Estimates from a network trained on simulations for materials that may not exist (not calculations)

ML-r2SCAN+rVV10 run on Li(110) deposited on CuAu(101) (remark: this method failed a lab check) finished: interfacial work of separation = 2.13 J m⁻²
ML-r2SCAN+rVV10 run on P63/mmc Be(0001) on R3m Sb2TeSe2(0001) (remark: this method failed a lab check) finished: interfacial work of separation = 0.36 J m⁻²
ML-r2SCAN+rVV10 run on BaTi2O5(001) deposited on BaTe3(001) (remark: this method failed a lab check) finished: interfacial work of separation = 0.25 J m⁻²
ML-r2SCAN+rVV10 run on BaMoO3(100) deposited on SnO2(110) (remark: this method failed a lab check) finished: interfacial work of separation = 2.02 J m⁻²
ML-r2SCAN+rVV10 run on MgTe(11-20) deposited on InGaP2(100) [zincblende (110)] (remark: this method failed a lab check) finished: interfacial work of separation = 0.64 J m⁻²
ML-r2SCAN+rVV10 run on hexagonal MoS2(0001) deposited on monoclinic MoO2(010), coincidence cell 2 (remark: this method failed a lab check) finished: interfacial work of separation = 0.26 J m⁻²
ML-r2SCAN+rVV10 run on IrO2(100) deposited on Nb2O5(100) (remark: this method failed a lab check) finished: interfacial work of separation = 2.34 J m⁻²
ML-r2SCAN+rVV10 run on Bi(0001) deposited on PbI2(0001) [4H polytype] (remark: this method failed a lab check) finished: interfacial work of separation = 0.22 J m⁻²
ML-r2SCAN+rVV10 run on CuAlSe2(110) deposited on RuS2(100), coincidence cell 2 (remark: this method failed a lab check) finished: interfacial work of separation = 0.97 J m⁻²
ML-r2SCAN+rVV10 run on SrRuO3(100) deposited on BiAlO3(11-20) (remark: this method failed a lab check) finished: interfacial work of separation = 3.21 J m⁻²
ML-r2SCAN+rVV10 run on Pm-3m TlCl(110) on P2/c ScTaO4(010) (remark: this method failed a lab check) finished: interfacial work of separation = 0.58 J m⁻²
ML-r2SCAN+rVV10 run on Ta4N5(100) deposited on LiF(100), coincidence cell 2 (remark: this method failed a lab check) finished: interfacial work of separation = 0.62 J m⁻²